Estimates, from a fitted model

ML-estimated θ_D [kelvins]:
K2YIrO6 is 410
Cd2InAg3Sb2O10 is 300
Ba0.25Pb0.75S is 200
PrNi2As1.45Ge0.55 is 320
Na4O6 is 400
Nb2CoC is 430
DyMn4Cr2Bi6 is 190
SnB2Mo5 is 430